{"compound": "monoclinic Ag2Cs3F6", "space_group": "C2/c, no. 15", "method": "ML-r2SCAN+rVV10", "estimated Eg [eV]": 0.4}